Estimates, from a fitted model

Columns: ML-estimated static relative permittivity; ML-estimated atomic volume [Å³ per atom]; ML-estimated fusion temperature [kelvins]; ML-estimated thermal conductivity [W/m·K]
Li2Gd2Ge5O14, 10, 12.4, 1600, 2.7
trigonal In2SeS6 (P321), 14, 23, 840, 1.4
yttrium bismuth oxide (Y5Bi3O12), 20, 15.3, 1800, 2.2
LiBr0.97I0.03, 13, 21, 800, 1.3
hafnium platinum oxide (Hf3PtO8), 18, 11.5, 2300, 5.3
Fe2SnCl6O, 6.7, 23, 700, 1.1
monoclinic thulium sulfide (Tm5S9) (P2_1/c), 17, 20, 1800, 2.1
tin platinum oxide (SnPt3O8), 12, 11.1, 1600, 34
tetragonal lead zirconium titanium oxide (PbZr0.38Ti0.62O3) (P4mm), 300, 13.4, 1400, 1.8
Ba2HoNb0.7Sb0.3Ce0.018O6.036, 29, 15.0, 2400, 2.4
Rb2Cu2Ge8O19, 7.8, 14.1, 1400, 3.1
Bi2NiMnTeO9, 23, 12.3, 1300, 1.6
K3As2BiO8, 13, 16.3, 1200, 1.2
Na2MgZrO4, 13, 11.7, 2100, 5.0
AgNiGa2BrCl8, 4.9, 26, 550, 0.70
CeMnO3, 20, 12.1, 2000, 3.4
PtSe, 15, 21, 1500, 11
cesium aluminum bismuth selenide (CsAlBi4Se8), 42, 30, 1000, 0.33
SiF2.68I1.32, 4.0, 25, 390, 1.6
KLa2NbO6, 22, 15.6, 2100, 1.9
orthorhombic samarium yttrium oxide (SmYO3) (Pnma), 22, 14.4, 2500, 2.3
potassium magnesium vanadium oxide (KMgVO4), 7.2, 15.1, 1400, 2.5
Ba2HoTa0.3Nb0.7Ce0.018O6.036, 38, 15.0, 2600, 2.5
Mg2PbTe2O7, 11, 15.3, 1200, 1.3
CuH6Se2O8, 6.3, 10.4, 580, 1.8
FeBiTeO6, 25, 12.8, 1300, 4.6
Sr4BiB3O10, 15, 13.8, 1500, 1.2
holmium iron oxide (HoFe2O4), 20, 12.4, 1800, 4.1
niobium gadolinium titanium oxide (NbGdTiO6), 31, 12.2, 2000, 2.4
cubic Zn1.1Co1.8Si0.1O3.6S0.4 (Fd-3m), 10, 11.0, 1600, 3.6
hexagonal zinc cadmium oxide (Zn0.69Cd0.31O) (P6_3mc), 9, 13.1, 1900, 12
Yb2CdO4, 16, 13.8, 2200, 4.1